FeWO4 [Cmmm]
functional: ML-PBEsol+U, on the structure from r2SCAN+U
electronic permittivity: 7.40

TiSiSbPt2Rh [F-43m, cubic]
functional: ML-DFT-r2SCAN
electronic permittivity: 19.9

CuGaS2 (copper gallium sulfide) [Pna21, orthorhombic]
functional: ML-DFT-r2SCAN
electronic permittivity by r2SCAN: 7.38

CaCdGa4Sn2N8 [P21/c]
functional: ML-DFT-HSE06
electronic permittivity: 5.76

Sr3La2Mn2Cr3As3O26 [P312, trigonal]
functional: ML-r2SCAN+U and PBEsol+U
electronic permittivity: 5.36

C10H17NO [P-1, triclinic]
functional: ML-r2SCAN+U and HSE06
electronic permittivity: 2.54

Ba6Li3Ca3Zn6As11 [P63/mmc, hexagonal]
functional: ML-DFT-r2SCAN
electronic permittivity by r2SCAN: 9.9

Sr3Ga(BO3)3 [R-3]
functional: ML-DFT-r2SCAN
electronic permittivity by r2SCAN: 3.08

B4H7C9N13 [Pnc2, orthorhombic]
functional: ML-DFT-r2SCAN
electronic permittivity by r2SCAN: 2.69

Li5Hf2F13 [Fddd, orthorhombic]
functional: ML-DFT-r2SCAN
electronic permittivity: 2.19

Zn3GaB6PO12 [R3m]
functional: ML-DFT-r2SCAN
electronic permittivity: 3.45

Sb2O5 (antimony pentoxide) [C2/c, monoclinic]
functional: ML-DFT-HSE06
electronic permittivity: 4.15